Output of a DFT surrogate for real and hypothetical materials (not first-principles results):

- LaO₁₄ReSb₄ (space group R3m): ML-r2SCAN meta-GGA saturation magnetisation μ_0M_s 0.01 T